Estimates, from a fitted model

# ML-estimated bulk modulus B [GPa]; ML-estimated total thermal conductivity [W/(m K)]; ML-estimated Debye temperature θ_D [K]; ML-estimated volume per atom [Å³]; ML-estimated formation enthalpy per atom [eV/atom]
Nb3S | 200 8.1 370 16.25 -0.59
potassium strontium fluoride KSrF$_{3}$ | 43.7 3.16 340 18.83 -3.69
LaSn2O4 | 55 2.15 270 17.30 -2.43
FeCaSbF | 65 2.51 290 18.57 -1.77
NdLuO3 | 159 2.43 400 14.19 -3.83
InCaHBrCl$_{3}$ | 16.1 0.60 160 25.6 -1.53
Ho$_{2}$C$_{2}$O$_{7}$ | 122 2.23 440 11.41 -2.78
zinc iron selenide Zn$_{0.9}$Fe$_{0.1}$Se | 62 4.14 260 22.7 -0.80